Q: What does ML-r²SCAN and HSE06 give for SnCl2F8 in P2_1/c?
A: The below-gap reflectance is 0.041.